Output of a DFT surrogate for materials that may not exist (not calculations)

ML-r2SCAN+rVV10 run on a-(In0.37B0.34Ga0.29)2O3 (remark: a learned potential made the glass) finished: formation energy per atom = -2.11 eV per atom